ML-r2SCAN+rVV10 predicts that melt-quenched amorphous 73.9Al<sub>2</sub>O<sub>3</sub>·26.1BaO (remark: a learned potential made the glass) has an elastic modulus of 109 GPa.
ML-r2SCAN gives Si<sub>6</sub>O<sub>5</sub>N [C2/m] an incompressibility of 82 GPa.